Mg3WP4 [C2/c]; ML-r2SCAN+rVV10; formation energy with spin-orbit coupling: -0.44 eV/atom